Surrogate-model predictions

| Compound | Symmetry | Case | Theory | E$_{b}$ (E$_{F}$ at the CBM, isolated defects minus complex) [eV] |
|---|---|---|---|---|
| theta-Al2O3 | C2/m | Na on Al's site next to Y on Al's site | surrogate HSE06 | 0.12 |